Surrogate-model predictions

surrogate HSE gives interstitial F next to interstitial Mn in bixbyite In2O3 (Ia-3) (remark: shallow levels aren't counted) a transition level above valence band (+3/+2) of 0.73 eV. ML-predicted HSE gives the aluminum–potassium complex (Al_C–K_C) in 3C-SiC (F-43m, cubic) a binding energy (positive if they attract) (Al_C(+1) + K_C(+1) → Al_C–K_C(+2)) of 1.72 eV.